Machine-learning estimates, not calculations

surrogate HSE06 predicts that Sc on Ga's site next to Zn on Ga's site in β-Ga2O3 has a Fermi-level-dependent binding energy at mid-gap of 0.06 eV.
surrogate HSE06 gives a complex of Si on the Zr site and a H atom at an interstitial site in monoclinic ZrO2 in P21/c a binding energy in the neutral charge state of 1.09 eV.
surrogate HSE06 gives interstitial Cu next to interstitial F in monoclinic HfO2 a binding energy (positive if they attract) (Cu_i(-1) + F_i(-1) → Cu_i–F_i(-2)) of 0.22 eV.
ML-estimated r2SCAN gives interstitial Ag in the 0 charge state in GeO2 (α-quartz) a migration enthalpy of 0.2 eV.
ML-predicted HSE06 predicts that silicon at a boron site beside cadmium at a boron site in bulk hexagonal BN (remark: shallow levels aren't counted) has a location of ε(+1/0) above the valence band edge of 0.91 eV.
estimated HSE06 predicts that tantalum replacing an aluminum atom next to substitutional zirconium on the aluminum sublattice in alpha-Al2O3 in R-3c has a complex binding energy with E_F at the valence band's top of -0.71 eV.
surrogate HSE06 gives In at a Hf site beside Ca at a Hf site in Hf0.5Zr0.5O2 in hafnia's polar orthorhombic form, with Hf and Zr in alternate (001) planes a binding energy of the neutral pair of 0.68 eV.
ML-predicted HSE06 predicts that a single P atom replacing Si with Zn on the Si sublattice as its nearest neighbour in α-quartz SiO2 has a defect-pair binding energy for P_Si(+1) + Zn_Si(-1) → P_Si–Zn_Si(0) of 1.63 eV.
ML-estimated HSE06 predicts that the N-on-O substitution as a nearest neighbour of Mo occupying one Ti site in rutile TiO2 has a binding energy of the +6 complex of -0.34 eV.
surrogate HSE06 predicts that N on the O sublattice as a nearest neighbour of Se substituting for O in HfSiO4 in I41/amd (remark: shallow levels aren't counted) has a +5/+3 ionization level above the VBM of 0.48 eV.
surrogate hybrid DFT (HSE06) predicts that interstitial Fe next to interstitial vanadium (V, which isn't a vacancy) in diamond cubic Si in Fd-3m has a binding energy of the complex (energy cost of separating the pair) for (Fe$_\text{i}$–vanadium$_\text{i}$)[2+] formed from Fe$_\text{i}$[+] + vanadium$_\text{i}$[+] of 0.24 eV.
ML-r2SCAN gives the Sn interstitial [+4] in SiC (4H) a migration barrier of 3.48 eV.
ML-predicted HSE06 gives interstitial Cl next to interstitial N in alpha-GaN (remark: shallow levels aren't counted) a +1/0 level, VBM-referenced of 1.92 eV.
ML-predicted HSE06 predicts that a complex of a single Fe interstitial and Ca substituting for Ga at nearest-neighbour separation in zinc-blende GaAs has a binding energy for all-neutral constituents of 1.27 eV.
ML-estimated HSE06 gives substitutional beryllium on the titanium sublattice paired with an extra, interstitial chromium atom in tetragonal SrTiO3 (remark: shallow levels aren't counted) a transition level below conduction band (+3/+1) of 2.68 eV.
ML-predicted HSE06 gives Fe on Al's site next to K on La's site in rhombohedral LaAlO3 in R-3c a binding energy of the 0 complex of 0.75 eV.
ML-HSE06 gives Cu on Ce's site next to interstitial Li in fluorite CeO2 (remark: shallow levels aren't counted) a location of ε(+2/+1) above the valence band edge of 0.42 eV.
surrogate HSE06 gives the nearest-neighbour configuration of substitutional N on the Ge site and substitutional Ag on the Ge site in zinc-blende SiGe in F-43m (an ordered alloy) a pair binding energy for a Fermi level at the valence band's top of 0.76 eV.
ML-HSE06 predicts that Sc in place of one Al atom paired with interstitial Co in wurtzite AlN has an association energy for Sc_Al(0) + Co_i(-1) → Sc_Al–Co_i(-1) of 0.67 eV.
surrogate HSE06 predicts that interstitial H atoms [+1] in bulk 2H-MoS2 has a diffusion barrier of 0.58 eV.
ML-r2SCAN gives diffusing Sn interstitials carrying total charge +2 in In2O3 (bixbyite) a rate-limiting migration barrier of 1.5 eV.
surrogate r2SCAN gives diffusing Nb interstitials [+5] in wurtzite ZnO an activation energy for migration of 1.65 eV.
ML-predicted HSE06 gives the +2 state of Cu_int in SnO (tetragonal) a migration enthalpy of 0.53 eV.